- monoclinic Tl2Cs3Br5 (space group C2/m, no. 12): ML-r2SCAN+rVV10 estimated least direct gap 3.69 eV
- hexagonal Ga16Po21O3 (space group P6_522, no. 179): ML-HSE06+D3 estimated least direct gap 0.81 eV